Machine-learning estimates, not calculations

Q: What does ML-r2SCAN+rVV10 give for P-3m1 Sb2Te(0001) on R-3m PdCoO2(01-15)?
A: The ideal work of separation is 1.69 J m⁻².

Task: estimate the ML-r2SCAN+rVV10 result for a film of I4/mcm Zr2Ni (101) on Im-3m Cs (110).
Answer: ideal work of separation 0.73 J m⁻²

Q: What does ML-r2SCAN+rVV10 give for a film of P63/mmc Ti3AlC2 (0001) on Im-3m Cr (111)?
A: The ideal work of separation is 3.25 J m⁻².

Q: What does ML-r2SCAN+rVV10 give for P6222 NbGe2(0001) on P-31c Ti6O(0001)?
A: The ideal work of separation is 4.74 J m⁻².